ML estimates for materials that may not exist (not first-principles results):

- amorphous Ge51Co49 oxide: ML-r2SCAN+rVV10 (remark: a learned potential made the glass) formation energy E_f -1.75 eV per atom
- amorphous SiB₃.₇₆₂ (2.172 g/cm3): ML-r2SCAN+rVV10 (remark: a learned potential made the glass) formation energy E_f 0.30 eV per atom
- amorphous Sn63Al37 oxynitride with 38% N: ML-r2SCAN+rVV10 (remark: a learned potential made the glass) formation energy E_f -1.59 eV per atom
- amorphous indium tungsten zinc oxide (W/(In+W+Zn) = 0.26, Zn/(In+W+Zn) = 0.12): ML-r2SCAN+rVV10 (remark: a learned potential made the glass) formation energy E_f -1.94 eV per atom
- amorphous tin germanium tungsten gallium oxide (Ge/(Sn+Ge+W+Ga) = 0.31, W/(Sn+Ge+W+Ga) = 0.24, Ga/(Sn+Ge+W+Ga) = 0.11): ML-r2SCAN+rVV10 (remark: a learned potential made the glass) formation energy E_f -1.86 eV per atom
- amorphous Si48Al32Ta20 oxide: ML-r2SCAN+rVV10 (remark: a learned potential made the glass) formation energy E_f -3.01 eV per atom
- amorphous Mg-H (22 at.% H, balance Mg, 2.041 g/cm3): ML-r2SCAN+rVV10 (remark: a learned potential made the glass) formation energy E_f 0.01 eV per atom
- amorphous Se56Ti44 oxide: ML-r2SCAN+rVV10 (remark: a learned potential made the glass) formation energy E_f -2.02 eV per atom
- amorphous Si₀.₅₅₆C₀.₄₄₄:H (55 at.% H, 2.086 g/cm3): ML-r2SCAN+rVV10 (remark: a learned potential made the glass) formation energy E_f 0.01 eV per atom
- Ni-Al-Nb-Si glass (24 at.% Al, 13 at.% Nb and 9 at.% Si, balance Ni): ML-r2SCAN (remark: a learned potential made the glass) formation energy E_f -0.39 eV per atom
- amorphous HfSiAlON (35.6 at.% Hf, 1.5 at.% Si, 1.5 at.% Al, 30.7 at.% O and 30.7 at.% N): ML-r2SCAN+rVV10 (remark: a learned potential made the glass) formation energy E_f -2.65 eV per atom
- amorphous Ni81B13Si6: ML-r2SCAN (remark: a learned potential made the glass) formation energy E_f -0.09 eV per atom
- amorphous IGZO (Zn:In:Ga = 46:37:17): ML-r2SCAN+rVV10 (remark: a learned potential made the glass) formation energy E_f -1.72 eV per atom
- amorphous potassium germanium oxide (Ge/(K+Ge) = 0.37): ML-r2SCAN+rVV10 (remark: a learned potential made the glass) formation energy E_f -1.99 eV per atom
- amorphous Te-S-Ge-As (8 at.% S, 7 at.% Ge and 5 at.% As, balance Te): ML-r2SCAN+rVV10 (remark: a learned potential made the glass) formation energy E_f 0.09 eV per atom
- amorphous lanthanum aluminum oxide (La₀.₅₃Al₀.₄₇O₁.₅): ML-r2SCAN+rVV10 (remark: a learned potential made the glass) formation energy E_f -3.52 eV per atom